Q: What does ML-r2SCAN meta-GGA give for CsKNaAlF6 in Amm2, orthorhombic?
A: The universal anisotropy index is 0.34.

Q: What does ML-r2SCAN meta-GGA give for Tb2TaMo in P3m1, trigonal?
A: The universal anisotropy index is 0.72.

Task: estimate the ML-r2SCAN meta-GGA result for LuMn2Ni4Ag5Mo2 in P4/mmm.
Answer: universal anisotropy index 1.10

Task: estimate the ML-r2SCAN meta-GGA result for AgPAsO6 in C2/c.
Answer: universal anisotropy index 2.9

Task: estimate the ML-r2SCAN meta-GGA result for Y7MgO12 in C2/c, monoclinic.
Answer: universal anisotropy index 0.172

Task: estimate the ML-r2SCAN meta-GGA result for TaNbNi2B2 in Amm2, orthorhombic.
Answer: universal anisotropy index 0.34

Task: estimate the ML-r2SCAN+rVV10 result for MgGa2Se4 (magnesium gallium selenide) in R-3m, rhombohedral.
Answer: universal anisotropy index 1.48

Q: What does ML-r2SCAN meta-GGA give for YCuGa2 in Cmcm, orthorhombic?
A: The universal anisotropy index is 0.35.

Task: estimate the ML-r2SCAN meta-GGA result for HoCuAl in P-62m.
Answer: universal anisotropy index 1.23

Q: What does ML-r2SCAN meta-GGA give for Ta3Nb3Rh2C2 in Cmcm, orthorhombic?
A: The universal anisotropy index is 0.255.

Q: What does ML-r2SCAN meta-GGA give for Ti6Te2S in Pma2, orthorhombic?
A: The universal anisotropy index is 0.219.

Q: What does ML-r2SCAN+rVV10 give for TiTeSe2O8 in C2/c?
A: The universal anisotropy index is 2.45.

Task: estimate the ML-r2SCAN+U result for YBiBAuO6 in I-42d, tetragonal.
Answer: universal anisotropy index 0.69

Task: estimate the ML-r2SCAN meta-GGA result for ScCoC in P42/mmc, tetragonal.
Answer: universal anisotropy index 1.54

Q: What does ML-r2SCAN meta-GGA give for LaMgAu4Zn2 in R-3m, rhombohedral?
A: The universal anisotropy index is 1.14.

Task: estimate the ML-r2SCAN meta-GGA result for CrNiIr in P21/m, monoclinic.
Answer: universal anisotropy index 0.47

Q: What does ML-r2SCAN meta-GGA give for PdGe (palladium monogermanide) in P213, cubic?
A: The universal anisotropy index is 0.37.

Q: What does ML-r2SCAN meta-GGA give for ScAgMgAs2 in P3m1, trigonal?
A: The universal anisotropy index is 0.31.

Q: What does ML-r2SCAN meta-GGA give for LaScGa4 in P6/mmm?
A: The universal anisotropy index is 0.50.

Task: estimate the ML-r2SCAN meta-GGA result for Mg3RuRh2Ga3 in P-62m, hexagonal.
Answer: universal anisotropy index 0.36

Task: estimate the ML-r2SCAN meta-GGA result for CoVZn6 in P4/mmm, tetragonal.
Answer: universal anisotropy index 1.46

Task: estimate the ML-r2SCAN meta-GGA result for Zn4InGa3Ir8 in P4/mmm.
Answer: universal anisotropy index 0.120

Task: estimate the ML-r2SCAN+rVV10 result for RaTe (radium telluride) in R-3m, rhombohedral.
Answer: universal anisotropy index 2.07

Q: What does ML-r2SCAN meta-GGA give for LuNiAs2Pt in Immm, orthorhombic?
A: The universal anisotropy index is 0.87.